Surrogate-model predictions

When the Pd(100)/Rh(100) interface is calculated with ML-estimated r²SCAN+rVV10, the work of separation is 5.14 J/m². We ran ML-estimated r²SCAN+rVV10 on the TiTc(110)/MgF₂(110) interface (remark: this method failed a lab check: work of separation) and found that its work of separation is 0.76 J/m². We ran ML-estimated r²SCAN+rVV10 on P63/mmc Pt2B(0001) on Pm-3n Nb3Sn(111) and found that its work of separation is 3.91 J/m². We ran ML-estimated r²SCAN+rVV10 on the hexagonal NbN(101̄0)/FeSi(110) interface (remark: this method failed a lab check: work of separation) and found that its work of separation is 2.01 J/m². When Al-terminated LiAlO₂(101) (γ-LiAlO2 type) with a Ce(001) overlayer is calculated with ML-estimated r²SCAN+rVV10 (remark: this method failed a lab check: a work of adhesion's change between two substrates), the work of separation is 2.25 J/m². We ran ML-estimated r²SCAN+rVV10 on P63/mmc Cd(0001) on F-43m AlP(110) (remark: this method failed a lab check: work of separation) and found that its work of separation is 0.65 J/m². When the Ti₂AlN(0001)/BaNbO₃(110) interface is calculated with ML-estimated r²SCAN+rVV10, the work of separation is 2.74 J/m². When Pna21 ZnSiN2(010) on P2/c GdTaO4(001) is calculated with ML-estimated r²SCAN+rVV10, the work of separation is 2.59 J/m². When the Pd₃Sn(110)/ZrGeO₄(112) interface is calculated with ML-estimated r²SCAN+rVV10 (remark: this method failed a lab check: work of separation), the work of separation is 1.46 J/m². We ran ML-estimated r²SCAN+rVV10 on the SrPd₂(100)/Bi₂Al₄O₉(100) interface (remark: this method failed a lab check: work of separation) and found that its work of separation is 2.16 J/m². We ran ML-estimated r²SCAN+rVV10 on the Gd₂BiO₂(001)/ZrAl₃(001) interface and found that its work of separation is 2.62 J/m². We ran ML-estimated r²SCAN+rVV10 on the ZrSe₂(0001)/CdO(100) interface and found that its work of separation is 0.5 J/m². When the CoB(210)/HfSe₃(001) interface is calculated with ML-estimated r²SCAN+rVV10 (remark: this method failed a lab check: work of separation), the work of separation is 0.97 J/m². When the TiGa₃(112)/PbS(100) interface is calculated with ML-estimated r²SCAN+rVV10 (remark: this method failed a lab check: work of separation), the work of separation is 1.01 J/m². We ran ML-estimated r²SCAN+rVV10 on Fm-3m ScS(100) on P-62m CaP(10-10) (remark: this method failed a lab check: work of separation) and found that its work of separation is 1.13 J/m². When the Y₂BiO₂(103)/Th(100) interface is calculated with ML-estimated r²SCAN+rVV10, the work of separation is 1.63 J/m². We ran ML-estimated r²SCAN+rVV10 on the In(001)/HoN(100) interface (remark: this method failed a lab check: work of separation) and found that its work of separation is 1.23 J/m². When the AuSn(101̄0)/Sr₂ZnN₂(001) interface is calculated with ML-estimated r²SCAN+rVV10 (remark: this method failed a lab check: work of separation), the work of separation is 0.87 J/m². We ran ML-estimated r²SCAN+rVV10 on Cu(001) on SiO2(111) (α-cristobalite structure) (remark: this method failed a lab check: a work of adhesion's change between two substrates) and found that its work of separation is 0.82 J/m². When the MoN(112̄0)/CuAl₂(211) interface is calculated with ML-estimated r²SCAN+rVV10, the work of separation is 2.94 J/m². When the HfB₂(101̄1)/rhombohedral CuAlO₂(011̄2) interface is calculated with ML-estimated r²SCAN+rVV10 (remark: this method failed a lab check: work of separation), the work of separation is 1.54 J/m². We ran ML-estimated r²SCAN+rVV10 on the ErMg(100)/NdMg₂(111) interface and found that its work of separation is 1.97 J/m². We ran ML-estimated r²SCAN+rVV10 on the Zr₃O(101̄1)/ZrSi₂(021) interface and found that its work of separation is 3.3 J/m². When the Sr₃SnO(110)/Nb₅N₆(101̄0) interface is calculated with ML-estimated r²SCAN+rVV10, the work of separation is 1.77 J/m². We ran ML-estimated r²SCAN+rVV10 on P63/mmc Hf(10-11) on Pm-3m ScPd3(111) and found that its work of separation is 3.9 J/m². When the PtSn₂(110)/AgI(110) interface is calculated with ML-estimated r²SCAN+rVV10 (remark: this method failed a lab check: work of separation), the work of separation is 0.64 J/m². When the BaZnO₂(101̄0)/CuInO₂(011̄2) interface is calculated with ML-estimated r²SCAN+rVV10, the work of separation is 1.6 J/m². When the NiSb₂(010)/NbIr(110) interface is calculated with ML-estimated r²SCAN+rVV10, the work of separation is 2.76 J/m². We ran ML-estimated r²SCAN+rVV10 on the NdSe₂(100)/PtAs₂(100) interface and found that its work of separation is 1.04 J/m². We ran ML-estimated r²SCAN+rVV10 on the TiIr₃(110)/TiN(100) interface and found that its work of separation is 3.01 J/m². We ran ML-estimated r²SCAN+rVV10 on the ThTe(110)/Ag₂GeS₃(100) interface (remark: this method failed a lab check: work of separation) and found that its work of separation is 1.33 J/m². When the ZrTe(101̄1)/GaPO₄(0001) interface is calculated with ML-estimated r²SCAN+rVV10 (remark: this method failed a lab check: work of separation), the work of separation is 2.73 J/m².